## glassy Sn0.38Zn0.29Ga0.26Zr0.07O1.58
ML-r²SCAN+rVV10 results
remark: a learned potential made the glass
mass density (ρ): 5.99 g cm⁻³

## amorphous Zn86Zr14 oxide
ML-r²SCAN+rVV10 results
remark: a learned potential made the glass
mass density (ρ): 5.53 g cm⁻³